Properties predicted by machine learning for known or invented materials (not first-principles results).

Formula  Symmetry  System  Theory  Remark  (0/−1) defect level above the top of the valence band [eV]
In2MoO4(TeO3)2  P21/c  interstitial H  ML-r2SCAN+rVV10 with HSE06 band edges  further charges may be stable  3.66